# Properties predicted by machine learning for materials that may not exist (not simulated directly)

[ML-r²SCAN with HSE06 band edges] film of MoN on Si (100), with segregated Er (remark: this method failed a lab check; 4f levels left out): ΦBn = 0.32 eV
[ML-HSE] Ba3Zn24Si4Tc3TeO44 [Pm]: estimated VBM–CBM gap = 1.52 eV
[ML-r²SCAN+rVV10 with HSE06 band edges] AlP (100) (F-43m) on a BeSe (110) (F-43m) substrate: valence-band edge of AlP above that of BeSe = 0.07 eV
[ML-r²SCAN with HSE06 band edges] Cu2GaAlSe2S2 [C2], interstitial H (remark: further charges may be stable): charge-state transition level (+/0) referenced to the VBM = 1.01 eV
[ML-r²SCANh] Be3SiAs2Te2 [Pmma]: low-frequency dielectric constant = 9.1
[ML-r²SCAN+rVV10 with HSE06 band edges] Ga4GeSb2Te [I-42m], Al_Ge defect (remark: further charges may be stable): charge-state transition level (0/-) referenced to the VBM = 0.00 eV
[ML-r²SCAN] SnRa3 [Pnma]: K0 = 13.1 GPa
[ML-r²SCAN+rVV10 on a learned potential's paths] CdAgSI [C2], silver diffusion via vacancies, ion charge: 1, path: the easiest: Em = 0.34 eV
[ML-r²SCAN+rVV10] Fe3Si (111) (Fm-3m)/SnTe (111) (Fm-3m) (remark: this method failed a lab check): interface separation energy = 2.40 J/m^2
[ML-r²SCAN with hybrid band edges] Si3Ge channel with an a-Sr0.6Ta0.4O1.6 dielectric (remark: a learned potential made the glass; this method failed a lab check): electron barrier height = 1.63 eV
[ML-r²SCAN+rVV10] Pmc21 AlGaN2(010) [wurtzite (10-10)] on Pn-3m Cu2O(110), fit 2 (remark: this method failed a lab check): interface separation energy = 1.97 J/m^2
[ML-r²SCAN+rVV10] Mo (110)/1L MoSSe (Se side down) contact: work of adhesion W_adh for rigid separation = 1.60 J/m^2